{"formula": "HfV2H2PbO8", "sg": "P-1", "xc": "ML-r2SCAN+rVV10", "mean electron mass [electron masses]": 5.8}
{"formula": "Cu2(OH)3Br", "sg": "P21/m", "xc": "ML-r2SCAN+rVV10", "mean electron mass [electron masses]": 6.4}